Output of a DFT surrogate for materials that may not exist (not calculations):

formula & theory & remark & separation work [J m⁻²] \\
\hline
Al(111) on SrHfO3(001) (orthorhombic perovskite structure) & ML-r2SCAN+rVV10 & this method failed a lab check & 1.3 \\
TaN-terminated Ta2N (−12−11)–W (110) interface & ML-r2SCAN+rVV10 & this method failed a lab check & 4.9 \\
Au(001) on NbC(001) (rock salt structure) & ML-r2SCAN+rVV10 & this method failed a lab check & 2.0 \\
TaN-terminated Ta2N (10−11)–Zn (0001) interface & ML-r2SCAN+rVV10 & this method failed a lab check & 1.8 \\
Sn(100) on Ca-ended CaZrO3(010) (orthorhombic perovskite structure) & ML-r2SCAN+rVV10 & this method failed a lab check & 0.7 \\
GaPO4 (01−12)–W (110) interface & ML-r2SCAN+rVV10 & this method failed a lab check & 1.8 \\
Ni(111) on TiC(001) (rock salt structure) & ML-r2SCAN+rVV10 & this method failed a lab check & 3.4 \\
NaF (001)–La (001) interface & ML-r2SCAN+rVV10 & this method failed a lab check & 0.4 \\
Bi(0001) on Hf-ended SrHfO3(010) (orthorhombic perovskite structure) & ML-r2SCAN+rVV10 & this method failed a lab check & 0.4 \\
NiAl(110) on Ti-ended Ti2AlN(0001) (211 MAX structure) & ML-r2SCAN+rVV10 & this method failed a lab check & 4.4 \\
ThO2 (110)–Tl (0001) interface & ML-r2SCAN+rVV10 & this method failed a lab check & 0.7 \\
W(110) on MoO2(100) (tugarinovite structure) & ML-r2SCAN+rVV10 & this method failed a lab check & 2.8 \\
GaPO4 (01−12)–CuZn (110) interface & ML-r2SCAN+rVV10 & this method failed a lab check & 0.7 \\
Ta2C (01−12)–Co (0001) interface & ML-r2SCAN+rVV10 & this method failed a lab check & 3.9 \\
OsB2 (210)–CoAl (110) interface & ML-r2SCAN+rVV10 & this method failed a lab check & 3.5 \\
NaF (110)–CuAu (101) interface & ML-r2SCAN+rVV10 & this method failed a lab check & 0.5 \\